Surrogate-model predictions

* zinc-blende ZnTe (110) covered by tetragonal NbPd₃ (101): ML-predicted r2SCAN+rVV10 (remark: this method failed a lab check: work of separation) work of separation 2.13 J/m²
* tetragonal PtS (100) covered by orthorhombic Fe₃Al₂Si₄ (001): ML-predicted r2SCAN+rVV10 (remark: this method failed a lab check: work of separation) work of separation 3.5 J/m²
* La (001) bonded to RhSi (110): ML-predicted r2SCAN+rVV10 (remark: this method has passed no lab check, and failed one on pairs that react) work of separation 2.95 J/m²
* P4/mmm CuAu(001) on Pnma Sb2S3(100): ML-predicted r2SCAN+rVV10 (remark: this method failed a lab check: work of separation) work of separation 1.57 J/m²
* cubic BeS (110) covered by cubic NbRuSb (100): ML-predicted r2SCAN+rVV10 work of separation 0.83 J/m²
* orthorhombic CrB (111) covered by hexagonal Ru (101̄0): ML-predicted r2SCAN+rVV10 work of separation 5.03 J/m²
* orthorhombic Pd₇Se₄ (100) covered by orthorhombic Y₃Ge₄ (001): ML-predicted r2SCAN+rVV10 work of separation 2.96 J/m²
* tetragonal ZnCN₂ (110) covered by hexagonal Cd (101̄0): ML-predicted r2SCAN+rVV10 (remark: this method failed a lab check: work of separation) work of separation 0.51 J/m²